Calculated results with some random noise added

crystal; space group; case; theory; remark; result
alpha-quartz SiO2; -; oxygen atom at an interstitial site beside interstitial hydrogen; approximate HSE06; -; pair binding energy at total charge +1 0.01 eV
Hf0.5Zr0.5O2 in hafnia's polar orthorhombic form, with Hf and Zr in alternate (001) planes; -; W on the Hf site paired with Y in place of one Hf atom; approximate HSE06; -; neutral-state association energy 3.14 eV
polar orthorhombic HfO2; Pca21; O monovacancy with the O vacancy as its nearest neighbour; approximate HSE06; -; complex binding energy, v_O(0) + v_O(+1) → v_O–v_O(+1) 0.07 eV
bixbyite In2O3; Ia-3; Zn substituting for In in the first coordination shell of the F_i defect; approximate HSE06; "Zn_In–F_i(+1) can rearrange into a lower defect; Zn_In–F_i can rearrange into a lower defect; the host may rearrange around Zn_In(+1); F_i(+1) can rearrange into a lower defect; F_i can rearrange into a lower defect"; pair binding energy for a Fermi level at the host's own trapped hole's level -0.15 eV
zinc-blende InP; F-43m; complex of P at an In site and a Sn atom occupying an In site; approximate HSE06; -; association energy for P_In(0) + Sn_In(+1) → P_In–Sn_In(+1) 0.07 eV
diamond cubic Si; Fd-3m; Ge occupying one Si site adjacent to the Cu interstitial; approximate HSE06; -; binding energy (positive if they attract) (between neutral defects) 0.53 eV
germanium; -; nearest-neighbour configuration of interstitial F and In occupying one Ge site; approximate HSE06; -; binding energy of the complex formed via In_Ge(-1) + F_i(+1) → In_Ge–F_i(0) 0.84 eV
sinoite (Si2N2O); -; fluorine substituting for oxygen paired with a hydrogen interstitial; approximate HSE06; "the host may rearrange around F_O–H_i(0); the host may rearrange around F_O(0)"; neutral complex dissociation energy 3.71 eV